Sr3Al2P4 [C2/c], Si on Al's site, in the growth that favours it most by ML-r2SCAN with HSE06 band edges (remark: further charges may be stable) => formation energy with Fermi level in mid gap 0.46 eV
LaGa0.75Lu0.25O3/KTaO3 on La0.5Y0.5Ga0.75In0.25O3(001) by an ML model of a dielectric-dependent hybrid+SOC (remark: this method failed a lab check) => hole barrier from the first layer into the second 0.32 eV
Al6InGe6Pt4 [No. 14] by ML-PBEsol+SOC => resistivity at 300 K 38.3 μΩ cm
a-Zr18Sb41Te20S21 by ML-r2SCAN+rVV10 (remark: a learned potential made the glass) => Young's modulus 32.8 GPa
amorphous Sc35Ge35La30 oxide by an ML model of a learned potential => density 4.72 g/cm³
PbTiO3/SrSn0.75Hf0.25O3 heterojunction, pseudomorphic on K0.5Ag0.5Ta0.75Sb0.25O3(001) by an ML model of a dielectric-dependent hybrid+SOC (remark: this method failed a lab check) => hole barrier from the first layer into the second 1.78 eV
Sn (110) [I4_1/amd] on a LaNi2 (110) [Fd-3m] substrate by ML-r2SCAN+rVV10 (remark: this method failed a lab check) => work of separation 2.52 J/m²
monolayer HfS2 on Ta(110) by ML-r2SCAN+rVV10 with HSE06 band edges (remark: this method failed a lab check) => electron barrier 0.50 eV
ordered MgSe0.2S0.8 [No. 139], point defect Vac(Se)^0, Se-rich by ML-r2SCAN => formation energy 4.50 eV
La-Zr-Pd compound LaZrPd6 [No. 82] by ML-r2SCAN => plasma energy in r2SCAN 3.56 eV
Ga2O3 (gallia) [No. 167], point defect Br(O) by ML-r2SCAN with HSE06 band edges (remark: further charges may be stable) => transition level above valence band (+1/0) 4.54 eV
NpCl4F [I4/m] by ML-r2SCAN+rVV10 => mean electron effective mass 14.0 electron masses
sodium tin antimonide (NaSn2Sb2) [No. 166] by ML-r2SCAN+rVV10 => formation energy -0.19 eV per atom
Al3Sc (111)/Ta3N5 (011) by ML-r2SCAN+rVV10 with HSE06 band edges => electron barrier 0.07 eV
BiSc4TeSe2 [No. 10] by ML-r2SCAN => bulk modulus 74 GPa
β-Ga2O3 (001) contacted by Ti3SiC2 by ML-r2SCAN => interface energy -2.74 J/m²